Ge3 O8 in #14 by ML-HSE06 → predicted electronic band gap 3.65 eV
Se1 Sn1 Te2 Tl4 in #140 by ML-HSE06 → predicted electronic band gap 0.14 eV
Ag8 Br2 Cl2 F9 Pa1 in #8 by ML-HSE06 → predicted electronic band gap 2.53 eV
B1 F13 Se1 Si1 Sn1 in #1 by ML-HSE06 → predicted electronic band gap 5.61 eV
C₁₄H₁₆O₃ in #11 by ML-HSE06 → predicted electronic band gap 4.20 eV
Ge1 O72 Pt3 Sr24 Ti20 in #156 by ML-HSE06 → predicted electronic band gap 3.33 eV
Ag1 Cl6 Fr1 Ge1 in #216 by ML-HSE06 → predicted electronic band gap 2.12 eV
Na2 O6 Si2 Zn1 in #43 by ML-HSE06 → predicted electronic band gap 5.74 eV
Cu1 In5 S4 Se4 in #216 by ML-HSE06 → predicted electronic band gap 0.79 eV
SrCd₂Br₆·8H₂O in #18 by ML-HSE06 → predicted electronic band gap 4.48 eV
Ce2 Hf12 N20 Sn1 in #82 by ML-HSE06 → predicted electronic band gap 1.96 eV
P1 S3 in #1 by ML-G0W0 with spin-orbit coupling → predicted electronic band gap 3.74 eV